ML-r2SCAN+rVV10 predicts that triclinic S16H14Cl2O2 in P-1 has a hole mass of 4.9 m0.

ML-r2SCAN+rVV10 gives monoclinic YCoSnS3 (yttrium cobalt tin sulfide) in P21/m a hole mass of 2.18 m0.

ML-r2SCAN+U predicts that monoclinic Na2AgPuO6 (sodium silver plutonium oxide) in P21/c has a hole mass of 2.76 m0.

ML-r2SCAN+rVV10 gives wadeite-type HfRb2Si3O9 a hole mass of 3.6 m0.

ML-r2SCAN+U gives trigonal LiSrCrF6 (lithium strontium chromium fluoride) in P312 a hole mass of 39 m0.

ML-r2SCAN+rVV10 gives orthorhombic Cs5Sb4S7Br2O12F9 in Amm2 a hole mass of 6.8 m0.

ML-r2SCAN+rVV10 predicts that orthorhombic Rb2La2USe6 (rubidium lanthanum uranium selenide) in Amm2 has a hole mass of 9.0 m0.

ML-r2SCAN+U gives orthorhombic Na2ZnRh2O6 (sodium zinc rhodium oxide) in P212121 a hole mass of 6.5 m0.

ML-r2SCAN gives trigonal Li3ScI6 (lithium scandium iodide) in P31m a hole mass of 1.27 m0.

ML-r2SCAN+rVV10 predicts that tetragonal BiTbO2Cl2 in P4mm has a hole mass of 1.61 m0.

ML-r2SCAN gives monoclinic NbCaSi2O7 in C2 a hole mass of 19.4 m0.

ML-r2SCAN+rVV10 gives triclinic Tl4V2S11 (thallium vanadium sulfide) in P-1 a hole mass of 2.25 m0.